Estimated by a model fitted to DFT

* orthorhombic Pt₂Ge₃(100)/tetragonal TaMoN(001): ML-estimated r²SCAN+rVV10 work of interfacial separation 1.98 J/m^2
* Pm-3m ScPt(110) on Im-3 IrSb3(110): ML-estimated r²SCAN+rVV10 (remark: this method failed a lab check: work of separation) work of interfacial separation 2.05 J/m^2
* K(110)/NbN(110): ML-estimated r²SCAN+rVV10 (remark: this method has passed no lab check, and failed one on pairs that react) work of separation (WoS) 1.21 J/m^2
* hexagonal NbB₂(0001)/orthorhombic CoB(001): ML-estimated r²SCAN+rVV10 work of interfacial separation 6.62 J/m^2